| Compound | Symmetry | System | Method | Remark | Result |
|---|---|---|---|---|---|
| SrSi6N8(010)/cubic SrZrO3(100) heterojunction | - | - | ML-r2SCAN+rVV10 with HSE06 band edges | - | valence-band edge of SrSi6N8 above that of SrZrO3 1.38 eV |
| Zn5Sb3 | P63/mcm, no. 193 | neutral v_{Sb}, Sb-rich conditions | ML-r2SCAN+rVV10 | - | E_form 0.80 eV |
| amorphous Mo86Fe14 | - | - | ML-DFT (r2SCAN) | a learned potential made the glass | per-atom formation energy 0.35 eV per atom |
| BL Nb2Te6I | - | - | ML-r2SCAN+rVV10 | this method failed a lab check | separation work 0.309 J m⁻² |
| GaInSb2 | P-4m2, no. 115 | one indium and one gallium atom with their lattice sites swapped, charge: 0 | ML-r2SCAN+rVV10 | - | formation energy of a close antisite pair -0.07 eV |
| P21/m MoTe2(001) on I41/amd ZrSiO4(110) | - | - | ML-r2SCAN+rVV10 | this method failed a lab check | interface separation energy 0.27 J m⁻² |
| RbTaTeO6 | P4122, no. 91 | - | ML-DFT (PBEsol) | - | predicted bandgap 2.44 eV |
| Tb2FeSi2 | Amm2, no. 38 | (100) face | ML-DFT (r2SCAN) | - | γ_surf 1.40 J m⁻² |
| crystalline Zr3Mo gate electrode on amorphous HfO2 | - | - | ML-DFT (r2SCAN) | a learned potential made the glass | unrelaxed interfacial separation energy per unit area 3.67 J m⁻² |
| AgHg2GaTe4 | Pmn21, no. 31 | - | ML-r2SCAN+rVV10 | - | shear modulus μ 14.4 GPa |
| PbHfO3–NaTaO3 heterointerface, coherently strained to (001)-oriented PbZr0.25Ti0.75O3 | - | - | an ML model of a dielectric-dependent hybrid + spin-orbit coupling | this method failed a lab check | conduction-band edge of NaTaO3 above that of PbHfO3 -0.03 eV |
| Sr2Ag6Zn | P-3m1, no. 164 | neutral v_{Ag}, Ag-rich conditions | ML-DFT (r2SCAN) | - | E_form 0.49 eV |